Machine-learning estimates, not calculations

When a Cu–vacancy defect pair (Cu$_{i}$–Vac$_{Si}$) in α-quartz silica (P3$_{2}$21, #154) is calculated with ML-hybrid DFT (HSE06) (remark: shallow levels aren't counted), the transition level above valence band (-1/-2) is 5.02 eV. We ran surrogate hybrid DFT (HSE06) on an O–Fe defect pair (O$_{i}$–Fe$_{i}$) in silicon (Si) and found that its binding energy (positive if they attract) (Fe_i(+1) + O_i(0) → Fe_i–O_i(+1)) is 0.44 eV. When a F–C defect pair (FAs–CAs) in cubic boron arsenide is calculated with surrogate hybrid DFT (HSE06), the binding energy (positive if they attract) (C_As(-1) + F_As(+2) → C_As–F_As(+1)) is 1.21 eV. When Ta migration by the interstitial mechanism in Ge (Fd-3m) (diamond-cubic, charge 0) is calculated with surrogate DFT (r2SCAN), the migration barrier is 1.81 eV. We ran estimated hybrid DFT (HSE06) on P on W's site next to Sr on W's site in 2H-WSe2 (P63/mmc) and found that its binding energy (positive if they attract) (P_W(0) + Sr_W(0) → P_W–Sr_W(0)) is 1.23 eV. We ran estimated hybrid DFT (HSE06) on an O–Na defect pair (OP–NaIn) in indium phosphide (InP) (remark: shallow levels aren't counted) and found that its transition level above valence band (0/-1) is 0.13 eV. We ran surrogate DFT (r2SCAN) on Zn migration by the vacancy mechanism in TaC (Fm-3m) (rock-salt, on Ta's site, paired with a vacancy of Ta) and found that its migration barrier is 4.36 eV. When C on O's site next to Fe on Hf's site in HfZrO4 (Pc) (an ordered alloy) is calculated with estimated hybrid DFT (HSE06) (remark: shallow levels aren't counted), the transition level above valence band (-3/-4) is 3.91 eV. When a Re–F defect pair (ReZn–FSe) in zinc selenide (ZnSe) is calculated with surrogate hybrid DFT (HSE06), the binding energy (positive if they attract) (F_Se(+1) + Re_Zn(-1) → F_Se–Re_Zn(0)) is 1.06 eV. When a F–C defect pair (FO–CZn) in zinc oxide (ZnO) is calculated with estimated hybrid DFT (HSE06) (remark: shallow levels aren't counted), the transition level below conduction band (+3/+1) is 0.83 eV. We ran ML-hybrid DFT (HSE06) on a vacancy–Ag defect pair (VGa–AgGa) in gallium nitride (GaN) and found that its binding energy (positive if they attract) (Ag_Ga(0) + v_Ga(+1) → Ag_Ga–v_Ga(+1)) is 1.96 eV. When a Ge–Fe defect pair (GeZn–FeZn) in zinc telluride (ZnTe) is calculated with estimated hybrid DFT (HSE06), the binding energy (positive if they attract) (between neutral defects) is 0.15 eV. When Cr migration by the interstitial mechanism in Ga2O3 (C2/m) (β-phase, charge +2) is calculated with surrogate hybrid DFT (HSE06), the migration barrier is 0.58 eV. When Si hopping between interstitial positions in rhombohedral yttrium oxyfluoride (YOF) (R$\bar{3}$m, #166) (rhombohedral, q=0) is calculated with ML-estimated DFT (r2SCAN), the migration barrier is 1.38 eV. When Y on Al's site next to interstitial vanadium (V, which isn't a vacancy) in wurtzite AlN (P63mc) is calculated with ML-hybrid DFT (HSE06) (remark: shallow levels aren't counted), the transition level above valence band (+1/0) is 4.1 eV. We ran ML-estimated hybrid DFT (HSE06) on interstitial Cl next to interstitial N in 4H-SiC (P63mc) and found that its binding energy (positive if they attract) (between neutral defects) is 3.32 eV.